Surrogate-model predictions

ML-r2SCAN+rVV10 run on Cu₃TaSe₄(110)/SrSnO₃(001) interface finished: work of separation = 0.97 J/m²